According to ML-DFT-r2SCAN, MnFe4Re6Si6Pd2 (space group R-3m, no. 166) has a plasma frequency ωp of 2.3 eV.
According to ML-r2SCAN+rVV10, Cu9Bi2Te12P3Se2 (space group C2/m, no. 12) has a plasma frequency ωp of 1.2 eV.
At the ML-DFT-r2SCAN level, Pt3CTe (space group R-3) shows a plasma frequency ωp of 3.9 eV.
According to ML-DFT-r2SCAN, ordered Hf0.5Zr0.5Al2 (space group P2/c, no. 13) has a plasma frequency ωp of 3.0 eV.
According to ML-DFT-r2SCAN, Ba2ScPt7As3 (barium scandium platinum arsenide) (space group I-4m2, no. 119) has a plasma frequency ωp of 2.5 eV.
At the ML-DFT-r2SCAN level, LaMn3AlN4 (lanthanum manganese aluminum nitride) (space group P4/mmm, no. 123) shows a plasma frequency ωp of 2.1 eV.
At the ML-DFT-r2SCAN level, HfSr5N6 (hafnium strontium nitride) (space group C2/m, no. 12) shows a plasma energy ħω_p (r2SCAN) of 1.7 eV.
According to ML-DFT-r2SCAN, Sc4RhAg2 (space group P-31m) has a plasma frequency ωp of 2.9 eV.
At the ML-DFT-r2SCAN level, the Ni-Sn compound Ni2Sn5 (space group I4/mmm, no. 139) shows a plasma frequency ωp of 5.4 eV.
At the ML-DFT-r2SCAN level, the Y-Ag-Ga compound Y5Ag2Ga2 (space group Cmce, no. 64) shows a plasma frequency ωp of 2.0 eV.
At the ML-DFT-r2SCAN level, Hf2Zr3AlC2 (space group C2) shows a plasma frequency ωp of 3.0 eV.
According to ML-DFT-r2SCAN, MnNi4Mo2P3 (manganese nickel molybdenum phosphide) (space group P6mm, no. 183) has a plasma frequency ωp of 1.9 eV.
At the ML-DFT-r2SCAN level, the Re-Mn-Ga compound ReMn5Ga7 (space group Imm2, no. 44) shows a plasma frequency ωp of 2.0 eV.
At the ML-r2SCAN+rVV10 level, Cs2Na (space group I-42m) shows a plasma frequency ωp of 2.3 eV.
At the ML-DFT-r2SCAN level, the Al-Au-Y compound AlAu4Y4 (space group I4/mmm, no. 139) shows a plasma frequency ωp of 3.5 eV.
At the ML-DFT-r2SCAN level, Nd2GdPt (space group Pnma) shows a plasma frequency ωp of 1.7 eV.
At the ML-DFT-r2SCAN level, Ac6CO2N2 (space group C2/m, no. 12) shows a plasma frequency ωp of 3.1 eV.
At the ML-r2SCAN+rVV10 level, CdBiSb (cadmium bismuth antimonide) (space group P3m1, no. 156) shows a plasma frequency ωp of 6.4 eV.
At the ML-DFT-r2SCAN level, Sc7Pd2TeSe (space group Imm2, no. 44) shows a plasma frequency ωp of 1.9 eV.
At the ML-r2SCAN, from the Fermi surface level, Ni2PdSe2 (space group I4/mmm) shows an average unscreened plasma frequency of 3.6 eV.
At the ML-DFT-r2SCAN level, the Gd-Pt-Cu compound GdPt4Cu (space group F-43m, no. 216) shows a plasma frequency ωp of 4.4 eV.
At the ML-DFT-r2SCAN level, CaNi2GeN (space group Cmcm, no. 63) shows a plasma frequency ωp of 3.3 eV.
At the ML-DFT-r2SCAN level, the Pt-Sn compound Pt5Sn2 (space group P4/mmm, no. 123) shows a plasma frequency ωp of 2.4 eV.
According to ML-DFT-r2SCAN, the La-Zn-Al compound LaZn2Al2 (space group P4/nmm, no. 129) has a plasma frequency ωp of 4.5 eV.